A machine-learned model estimated all of the following values to approximate the stated functional; they are not calculations or measurements. Some random noise has been added.

Question: For the RhSi/Ge(110) heterointerface hosting substitutional Si (remark: an idealized interface), what is the bulk-to-interface segregation energy in estimated r2SCAN? Answer: -0.3 eV.
With the estimated r2SCAN functional, the dopant segregation energy (best interface site relative to the semiconductor interior, negative if the interface is preferred) for B at a site normally held by Si located at the Si(001)/TaPt2 (relaxed from COD 1523693) boundary (remark: an idealized interface) works out to -0.61 eV.
The estimated r2SCAN dopant segregation energy (positive if the dopant prefers the semiconductor interior to every interface site) for an interstitial Zn atom at the buried interface of amorphous La2O3-covered Si(001) (remark: an idealized interface; a learned potential made the glass) is -2.2 eV.
Estimated r2SCAN predicts the segregation energy (energy change on moving the dopant from inside the semiconductor to its most stable interface site) for interstitial Cr at an interface site in the TiIr3 (relaxed from COD 1523588)/Si(001) stack (remark: an idealized interface) to be -1.20 eV.
For the dopant segregation energy (best interface site relative to the semiconductor interior, negative if the interface is preferred) of an extra B atom between lattice sites at the interface of NiGa (CsCl type) on Ge(001) (remark: an idealized interface), estimated r2SCAN yields -3.00 eV.
The estimated r2SCAN number for the segregation energy (dopant energy at the best interface site minus that inside the semiconductor) of substitutional As at the boundary between SiGe(110) and a film of TiAl (remark: an idealized interface) is about -1.16 eV.
Using estimated r2SCAN, we find that the interfacial segregation energy for an interstitial W atom at the buried interface of amorphous Zr0.9Al0.1O1.95-covered Si(001) (remark: an idealized interface; a learned potential made the glass) is about 0.01 eV.
If you need the dopant segregation energy (best interface site relative to the semiconductor interior, negative if the interface is preferred) for an interface between RhGe and Ge(001) containing an extra Mo atom between lattice sites (remark: an idealized interface), estimated r2SCAN gives -2.8 eV.
Here the dopant segregation energy (positive if the dopant prefers the semiconductor interior to every interface site) for a single Au interstitial at an interface site in the Ni3Si (Cu3Au type)/Ge(001) stack (remark: an idealized interface) is given by estimated r2SCAN as -2.98 eV.
For PdSi on Ge(111) with the C interstitial at the interface (remark: an idealized interface), estimated r2SCAN gives the segregation energy (minimum dopant energy over interface sites minus its energy within the semiconductor) as about -2.1 eV.
For a system consisting of substitutional As at the SiGe(110) face beneath a layer of V5Si3 (remark: an idealized interface), the estimated r2SCAN best-site segregation energy is about -1.2 eV.
Based on estimated r2SCAN, the segregation energy (final minus initial energy as the dopant leaves the semiconductor interior for the best interface site) for LaSi on Ge(110) with the Ti interstitial at the interface (remark: an idealized interface) is estimated at about -2.40 eV.
Question: For one P atom in place of a host Si atom located at the SiGe(110)/Ti (hcp) boundary (remark: an idealized interface), what is the minimum segregation energy (interface minus semiconductor interior, at the most favourable site) in estimated r2SCAN? Answer: -1.84 eV.
For a system consisting of Te on the Si sublattice at the interface that Si(001) forms with Mg (hcp) (remark: an idealized interface), the estimated r2SCAN segregation energy per atom (most stable interface position minus a position inside the semiconductor) is -1.9 eV.
Q: What is the estimated r2SCAN interfacial dopant segregation energy for Ta5Si3 on Si(111) with N occupying one Si site at the interface (remark: an idealized interface)? A: about -2.9 eV.
